Surrogate-model predictions

At the ML-estimated r2SCAN+rVV10 level, CrSi2-type TaGe2(10-11) with a hexagonal Ta2GaC(0001) overlayer shows an ideal work of separation (W_sep) of 4.27 J/m².
At the ML-estimated r2SCAN+rVV10 level, body-centered cubic V(110) with a Fe2P-type Pd2Si(11-21) overlayer shows an ideal work of separation (W_sep) of 4.35 J/m².
At the ML-estimated r2SCAN+rVV10 level, tetragonal CuAu(101) with a hexagonal NbB2(10-11) overlayer shows an ideal work of separation (W_sep) of 2.53 J/m².
According to ML-estimated r2SCAN+rVV10, P-421c Pd4Se(001) on C2/m CoGe(110) has an ideal work of separation (W_sep) of 3.54 J/m².
At the ML-estimated r2SCAN+rVV10 level, pyrite-type PdAs2(100) with a monoclinic Ta2Te3(20-1) overlayer shows an ideal work of separation (W_sep) of 0.47 J/m².
According to ML-estimated r2SCAN+rVV10, Pnma NiSi(111) on R-3m CaGa2As2(10-14) (remark: this method failed a lab check: work of separation) has an ideal work of separation (W_sep) of 1.73 J/m².
According to ML-estimated r2SCAN+rVV10, γ-Ca2GeO4(101) with a tetragonal BaS3(100) overlayer has an ideal work of separation (W_sep) of 0.95 J/m².
According to ML-estimated r2SCAN+rVV10, tetragonal Sr4As2O(001) with a tetragonal KAlF4(001) overlayer has an ideal work of separation (W_sep) of 0.49 J/m².
At the ML-estimated r2SCAN+rVV10 level, Fm-3m Ac(111) on R-3m Ge4As2Te7(0001) (remark: this method failed a lab check: work of separation) shows an ideal work of separation (W_sep) of 1.69 J/m².
At the ML-estimated r2SCAN+rVV10 level, α-GaF3(01-12) with a MgCu2-type ZrW2(111) overlayer (remark: this method failed a lab check: work of separation) shows an ideal work of separation (W_sep) of 2.42 J/m².
At the ML-estimated r2SCAN+rVV10 level, Pm-3m BaZrO3(100) on Pbca ZnSb(010) shows an ideal work of separation (W_sep) of 0.56 J/m².
At the ML-estimated r2SCAN+rVV10 level, SnSe(010) (Cmcm) with a cubic SrF2(111) overlayer shows an ideal work of separation (W_sep) of 0.28 J/m².
According to ML-estimated r2SCAN+rVV10, tetragonal ZnGeAs2(110) with an orthorhombic CoGe2(110) overlayer (remark: this method failed a lab check: work of separation) has an ideal work of separation (W_sep) of 1.66 J/m².
At the ML-estimated r2SCAN+rVV10 level, α-SeO2(100) with a hexagonal MoP(10-11) overlayer (remark: this method failed a lab check: work of separation) shows an ideal work of separation (W_sep) of 1.27 J/m².
According to ML-estimated r2SCAN+rVV10, Cmcm SrSn(111) on I4/mmm MoSi2(101) has an ideal work of separation (W_sep) of 1.59 J/m².
According to ML-estimated r2SCAN+rVV10, P63/mmc Er(0001) on P4/mmm NbIr(101) has an ideal work of separation (W_sep) of 3.67 J/m².